Output of a DFT surrogate for possibly hypothetical materials (not calculations):

When Pd$_6$AgGa$_8$MgCa$_4$ in Pmm2 is calculated with ML-r2SCAN, the free-carrier plasma frequency is 4.67 eV.

We ran ML-r2SCAN with HSE06 band edges on Pr substituting for Sr (PrSr) in CaSrAsF in P4/nmm (remark: further charges may be stable; 4f levels left out) and found that its transition level ε(+1/0) measured from the VBM is 1.90 eV.